# Machine-learning estimates for possibly hypothetical materials (not simulated directly)

ML-r2SCAN meta-GGA run on ThPb3K2F12 in Cmc21, orthorhombic finished: formation energy = -3.24 eV per atom
ML-r2SCAN meta-GGA run on In5C3 in P-3m1, trigonal finished: plasma frequency = 5.18 eV